ML-r2SCAN, from the Fermi surface predicts that UCu3 (space group C2/c) has a mean plasma frequency of 2.20 eV.
ML-r2SCAN predicts that VCuIn2Se2S2 (space group Cmm2, No. 35) (temperature: 300) has a mean lattice thermal conductivity with one isotope of each element at 300 K by the Boltzmann equation in r2SCAN of 1.85 W/(m K).
ML-r2SCAN gives Au3Zn3Y2La4 (space group P21/m, No. 11) a plasma frequency of 2.27 eV.
ML-r2SCANh gives AgLaTe2 (space group P-62m, No. 189) (remark: without LO-TO splitting) a highest zone-center phonon frequency of 147 cm⁻¹.
ML-RPBE predicts that the (0001) surface of Ti2UN2 (space group R-3m) has an adsorption energy of CO by RPBE of -2.35 eV.
ML-r2SCAN+rVV10 with HSE06 band edges gives an IrTe2 contact to 1L Bi2Se3 (remark: this method failed a lab check) an electron barrier of -0.40 eV.
ML-r2SCAN predicts that W6Ga4V9Nb4 (space group R3m, No. 160) has a formation energy of -0.16 eV per atom.
ML-r2SCAN predicts that a-As29Sb13Se58 (remark: a learned potential made the glass) has a static dielectric constant of 15.2.
ML-HSE06 with spin–orbit coupling gives the interface of InGaAs (In fraction 0.8125) with AlAsP (P fraction 0.3125), pseudomorphic on Al0.4375Ga0.5625Sb(001) (remark: this method failed a lab check) an electron barrier from the first layer into the second of 0.65 eV.
ML-r2SCAN predicts that BaSbTe3 (space group P21/m, No. 11) has an estimated band gap of 0.00 eV.
ML-r2SCAN gives AgCaF3(201) (space group Cmmm, No. 65) an ionization potential of 5.87 eV.
ML-r2SCAN+rVV10 with HSE06 band edges predicts that a hexagonal NiSb (10-10)/cubic CaO (100) stack (remark: this method failed a lab check) has an electron barrier of 3.89 eV.